Estimates, from a fitted model

Columns: ML-estimated transverse sound velocity [km/s]; ML-estimated enthalpy of formation [eV per atom]; ML-estimated melting temperature [K]
Ti3Ni2Ge: 3.4, -0.58, 1598
NaAl0.95Ga0.05Si: 3.2, -0.19, 1030
ordered Ca0.5Sr0.5SiO3 (No. 15): 3.9, -3.4, 1759
Lu0.45Gd0.55VO4: 2.9, -3.1, 1951
Co3Ge (No. 221): 2.8, -0.13, 1351
Ga4SiC4: 4.5, 0.07, 1454
copper diiodide: 1.3, -0.23, 649
Cs3NiF4ClO3: 1.5, -1.8, 788
Ca2ZnSb2: 2.4, -0.9, 1354
Te2NO: 1.6, -0.02, 577
ordered Sn0.25Ge0.75O: 2.4, -1.4, 997
NbO0.043N0.817: 4.4, -1.2, 2546
Zn1.92Cd0.08Sn0.2Ge0.79Sb0.01: 2.3, -0.04, 771
Zr2Cd3Pt2: 2.2, -0.66, 1525
Cs0.8K0.2: 0.77, -0.06, 315
Ho4HgAu (F-43m): 1.7, -0.57, 1428